# Surrogate-model predictions for materials that may not exist (not calculations)

Calculations on Sn₁₅H₁₈C₁₂O₂₉ [Cc] with ML-r2SCAN+rVV10 yield a predicted band gap of 2.85 eV.
Calculations on the (010) surface of BaCaCuGeSi2 [Fmmm] with ML-r2SCAN yield a surface energy of 1.03 J/m2.
With ML-r2SCAN, we obtain for Zr₂Te [Pnma] a predicted band gap of 0.00 eV.
Calculations on Fd-3m ZnAl2O4(110) on Fm-3m Mg2Sn(110) with ML-r2SCAN+rVV10 with HSE06 band edges yield a valence offset (film less substrate) of -4.33 eV.
Calculations on Mo₃Cu on an Al₂O₃ substrate with ML-r2SCAN (remark: a learned potential made the glass; this method failed a lab check) yield an effective work function of 4.01 eV.
Calculations on AcSbO₄ [C2/c] with ML-r2SCAN yield a static permittivity of 14.4.
Calculations on the hafnium–zirconium anti-site defect pair in ordered Hf₀.₅Zr₁.₅C [Cmmm] (charge: 0) with ML-r2SCAN yield an energy to exchange two nearby atoms of 0.02 eV.
Calculations on Sr₇Ag₈Zn(AsO₄)₈ [P1] with ML-HSE06 yield an energy of formation of -1.63 eV/atom.